Properties predicted by machine learning for materials that may not exist (not simulated directly)

When P63/mmc MoS2(0001) on Pnma TiB(101) is calculated with ML-r²SCAN+rVV10 (remark: this method failed a lab check), the work of interfacial separation is 1.96 J m⁻².

When rhombohedral PdCoO2 (01-15)/anti-Ruddlesden–Popper Ca4Bi2O (001) is calculated with ML-r²SCAN+rVV10 (remark: this method failed a lab check), the work of interfacial separation is 1.95 J m⁻².

When D88 Ti5Si3 (10-10)/α-AlAsO4 (01-12) is calculated with ML-r²SCAN+rVV10 (remark: this method failed a lab check), the work of interfacial separation is 3.69 J m⁻².

When Cd0.3125Mg0.6875Se/Hg0.375Mg0.625S on Si(110) is calculated with ML-HSE06 + SOC (remark: this method failed a lab check), the band offset VBM(Cd0.3125Mg0.6875Se) − VBM(Hg0.375Mg0.625S) is 0.36 eV.